Properties predicted by machine learning for materials that may not exist:

At the ML-r2SCAN level, Ti3Ca on top of amorphous Al2O3 (remark: a learned potential made the glass; this method failed a lab check) shows an effective work function of 3.2 eV.

At the ML-r2SCAN level, Ir3Nb on top of amorphous SiO2 (remark: a learned potential made the glass; this method failed a lab check) shows an effective work function of 4.5 eV.

At the ML-r2SCAN level, largely disordered Sc3Pt on top of amorphous ZrO2 (remark: a learned potential made the glass; this method failed a lab check) shows an effective work function of 3.5 eV.

According to ML-r2SCAN, FeNb on top of amorphous HfSiO4 (remark: a learned potential made the glass; this method failed a lab check) has an effective work function of 4.1 eV.

At the ML-r2SCAN level, Au3Sc on top of amorphous ZrO2 (remark: a learned potential made the glass; this method failed a lab check) shows an effective work function of 4.0 eV.

At the ML-r2SCAN level, Mo3Pb on top of amorphous Al2O3 (remark: a learned potential made the glass; this method failed a lab check) shows an effective work function of 4.2 eV.

At the ML-r2SCAN level, largely disordered PtZr on top of amorphous HfO2, interfacial oxygen 4.5 nm⁻² (remark: a learned potential made the glass; this method failed a lab check) shows an effective work function of 3.9 eV.

At the ML-r2SCAN level, V3Co on top of amorphous Al2O3, interfacial oxygen 4.5 nm⁻² (remark: a learned potential made the glass; this method failed a lab check) shows an effective work function of 4.2 eV.

According to ML-r2SCAN, crystalline Be on top of amorphous ZrO2, interfacial oxygen 7 nm⁻² (remark: a learned potential made the glass; this method failed a lab check) has an effective work function of 3.6 eV.

At the ML-r2SCAN level, crystalline Mo3AlC4 on top of amorphous ZrO2 (remark: a learned potential made the glass; this method failed a lab check) shows an effective work function of 3.9 eV.

At the ML-r2SCAN level, CoIn on amorphous Al2O3 (remark: a learned potential made the glass; this method failed a lab check) shows an effective work function of 4.1 eV.

At the ML-r2SCAN level, crystalline Ta3ZrC4 on top of amorphous ZrO2 (remark: a learned potential made the glass; this method failed a lab check) shows an effective work function of 3.9 eV.